Machine-learning estimates

ML-r2SCAN predicts that the (122) surface of orthorhombic NbCoIr₂ (Amm2) has a surface energy of 2.73 J/m².
ML-r2SCAN+rVV10 predicts that the (111) surface of orthorhombic SrSmSbS₄ (Pnma) has a surface energy of 0.62 J/m².